Machine-learning estimates, not calculations

formula, symmetry, system, theory, remark, result
polar orthorhombic HfO2, Pca21, Si on Hf's site next to interstitial N, ML-HSE06, -, binding energy for all-neutral constituents 1.19 eV
α-GaN, -, single Sr atom replacing Ga in the first coordination shell of a single Sc atom replacing Ga, ML-estimated HSE06, -, defect-pair binding energy for Sc_Ga(0) + Sr_Ga(0) → Sc_Ga–Sr_Ga(0) 0.06 eV
beta-Ga2O3, C2/m, one C atom in place of a host O atom next to a single Cu atom replacing Ga, ML-predicted HSE06, -, association energy for C_O(+3) + Cu_Ga(-1) → C_O–Cu_Ga(+2) 3.95 eV
4H-SiC, P63mc, As on C's site next to S on C's site, ML-estimated HSE06, -, complex binding energy for total charge 0 -0.01 eV
α-Al2O3, -, Cl_O-Li_Al pair, ML-estimated HSE06, -, binding energy of the complex formed via Cl_O(+1) + Li_Al(+1) → Cl_O–Li_Al(+2) 1.43 eV
zinc-blende GaAs, -, complex of a single Ti atom replacing Ga and Se occupying one As site at nearest-neighbour separation, ML-predicted HSE06, -, binding energy (positive if they attract) (Se_As(+1) + Ti_Ga(0) + e⁻ → Se_As–Ti_Ga(0)) 0.18 eV
rutile TiO2, -, substitutional S on the O site in the first coordination shell of the F-on-O substitution, ML-estimated HSE06, shallow levels aren't counted, CBM-referenced depth of ε(+5/+3) 2.13 eV
monoclinic ZrO2, -, substitutional Ti on the Zr site and one Cu atom in place of a host Zr atom on neighbouring sites, estimated HSE06, -, binding energy for Cu_Zr(-3) + Ti_Zr(0) → Cu_Zr–Ti_Zr(-3) 0.41 eV
CaF2, Fm-3m, "La migration by the interstitial mechanism, fluorite-type, charge +3", estimated r2SCAN, -, rate-limiting migration barrier 2.85 eV
α-quartz SiO2, -, O vacancy immediately neighbouring a single Li interstitial, estimated HSE06, -, binding energy (positive if they attract) (v_O(0) + Li_i(+1) → v_O–Li_i(+1)) -0.11 eV